Machine-learning estimates, not calculations

With ML-predicted r2SCAN+rVV10, we obtain for Pt3Sn(111)/V2C(110) (remark: this method has passed no lab check, and failed one on pairs that react) a work of separation (WoS) of 3.96 J/m2.
Calculations on the bcc W(100)/hexagonal Co(10-11) interface with ML-predicted r2SCAN+rVV10 yield a work of interfacial separation of 4.96 J/m2.
Calculations on Al3Sc(111)/MoSi2(101) with ML-predicted r2SCAN+rVV10 (remark: this method has passed no lab check, and failed one on pairs that react) yield a work of separation (WoS) of 2.76 J/m2.
Calculations on Pt(111)/Si-terminated Mo5Si3(110) with ML-predicted r2SCAN+rVV10 (remark: this method has passed no lab check, and failed one on pairs that react) yield a work of separation (WoS) of 4.3 J/m2.
With ML-predicted r2SCAN+rVV10, we obtain for the YAg(110)/FeRh(111) interface a work of interfacial separation of 3.23 J/m2.
Calculations on the MoSi2(001)/Pd4Se(001) interface with ML-predicted r2SCAN+rVV10 yield a work of interfacial separation of 4.46 J/m2.
Calculations on the Ti5Si4(001)/KCl(100) interface with ML-predicted r2SCAN+rVV10 (remark: this method failed a lab check: work of separation) yield a work of interfacial separation of 0.62 J/m2.
Calculations on the CuGaSe2(103)/AlAs(110) interface with ML-predicted r2SCAN+rVV10 yield a work of interfacial separation of 0.87 J/m2.
Calculations on the MoGe2(001)/Hf3Ge2(100) interface with ML-predicted r2SCAN+rVV10 yield a work of interfacial separation of 3.44 J/m2.
Calculations on I4/mcm CuAl2(101) on Fm-3m Pt(110) with ML-predicted r2SCAN+rVV10 yield a work of interfacial separation of 5.04 J/m2.
Calculations on the NbAs2(001)/Pt5Se4(001) interface with ML-predicted r2SCAN+rVV10 yield a work of interfacial separation of 2.29 J/m2.
With ML-predicted r2SCAN+rVV10, we obtain for the FeNi3(100)/Cs2S3(010) interface (remark: this method failed a lab check: work of separation) a work of interfacial separation of 1.08 J/m2.